Estimates, from a fitted model

# ML-estimated bandgap [eV]
Zn0.9Hg0.1S: 2.86
Pb<sub>2</sub>GeO<sub>4</sub>: 3.19
MnHg<sub>4</sub>Te<sub>5</sub> (space group F-43m, No. 216): 0.38
Ni<sub>0.14</sub>Mg<sub>0.86</sub>O: 4.70
LiGa<sub>3</sub>Se<sub>2</sub>As<sub>2</sub>: 1.96
Li<sub>1.98</sub>Ag<sub>0.02</sub>S (space group Fm-3m, No. 225): 4.01
CuIn<sub>0.7</sub>Ga<sub>0.3</sub>Se<sub>2</sub>: 1.15
AsSiS<sub>3</sub>: 2.51
LiAl<sub>0.03</sub>Ga<sub>0.97</sub>I<sub>3</sub>: 2.73
NiO<sub>0.93</sub>F<sub>0.07</sub> (space group R-3m, No. 166): 3.78
CdH2Ge2N4: 3.09
Cu<sub>2</sub>TiO<sub>2</sub>: 1.09
CaZrO<sub>0.13</sub>S<sub>2.87</sub>: 2.17
Ga<sub>4</sub>H<sub>12</sub>NiSe (space group C2/c, No. 15): 3.86
NdBiIn<sub>1.9</sub>Al<sub>0.1</sub>S<sub>6</sub>: 1.31
Zn0.2Ni0.8F2: 5.81
Cu1.93Zn0.9016Mn0.0784Si1.03Se4: 2.24
SnS2O8: 5.01
Mg<sub>2</sub>Ge<sub>0.15</sub>Si<sub>0.85</sub>: 0.78
Ge<sub>2</sub>MgPrSe<sub>6</sub>: 1.72
Mg<sub>3</sub>LaInS<sub>6</sub>: 2.78
Sn<sub>2</sub>PNO<sub>4</sub>: 2.98
Rb<sub>2</sub>SnTe<sub>3</sub>: 1.27
Sc<sub>2</sub>Zn<sub>13</sub>Se<sub>7</sub>S<sub>9</sub>: 2.56